# Predictions of a model fitted to DFT (not simulated directly)

compound & space group & theory & remark & result \\
\hline
Sc7CoI12 & R-3 & ML-r2SCAN and r2SCAN+rVV10 & - & high-frequency relative permittivity 7.68 \\
stack with a mixed oxide of cesium (75%) and niobium (25%) between amorphous SiO2 and amorphous HfO2 & - & ML-r²SCAN & a learned potential made the glass; this method failed a lab check; the HfO2 is largely crystalline & gate threshold voltage shift -1.732 V \\